Compound & Space group & Method & Remark & Result \\
\hline
amorphous Si71Hf29 oxide & - & ML-r²SCAN & a learned potential made the glass & static dielectric constant 6.2 \\
orthorhombic RhOs & Pmma & ML-r²SCAN & - & estimated bandgap energy 0.0 eV \\
NiBi2 on InGaAs2(110) & - & ML-r2SCAN with HSE06 band edges & this method failed a lab check & Schottky barrier height for electrons 0.0 eV \\
Ag3SiS4 & I-42m & ML-r²SCAN & - & Drude plasma frequency 1.8 eV \\
IrO2(110)/ML Bi2Te3 contact & - & ML-r2SCAN+rVV10 with HSE06 band edges & this method failed a lab check & Schottky barrier height for electrons -0.3 eV \\
amorphous Sr34.5Si10.3O55.2 & - & ML-r2SCAN+rVV10 & a learned potential made the glass & tensile modulus 58 GPa \\
amorphous nickel-tantalum-boron (59 at.% Ni, 4 at.% Ta and 37 at.% B) & - & ML-r²SCAN & a learned potential made the glass; the modulus is about 15% above a fully relaxed glass's & tensile modulus 176 GPa \\
Ru2B3/Si(110) Schottky contact & - & ML-r²SCAN & - & interface energy per unit area 0.8 J/m^2 \\
Li3Ca3Mg3Si3Ge2N11 & P3 & ML-r2SCAN+rVV10 & - & conduction-band effective mass 0.7 m₀ \\
tetragonal InGaAs2(112) [zincblende (110)] on top of tetragonal CuInS2(101) & - & ML-r2SCAN+rVV10 & this method failed a lab check & work of separation 0.9 J/m^2 \\
graphite/ML InSe contact & - & ML-r2SCAN+rVV10 & - & unrelaxed separation energy per unit area 0.3 J/m^2 \\
rhombohedral KLaO2(0001)/trigonal SrZn2P2(0001) & - & ML-r2SCAN+rVV10 with HSE06 band edges & - & VBM of KLaO2 relative to SrZn2P2 0.6 eV \\
orthorhombic CsLiMo3O10 & Pnma & ML-r²SCAN & - & conduction-band effective mass 3 m₀ \\
Er3Si5/BeTe(110) Schottky contact & - & ML-r²SCAN & - & interface energy per unit area -0.2 J/m^2 \\
trigonal BaCaCr2O8 (0001) & P-3m1 & an ML model of the study of adsorption in HSE06+D4 (starting from r2SCAN's structures) & - & NH3 adsorption energy (HSE06+D4) -1.0 eV \\
amorphous Si25.2Al8.7Sc5.5O38.8N21.8 & - & an ML model of a learned potential & - & mass density ρ_m 2.8 g/cm^3 \\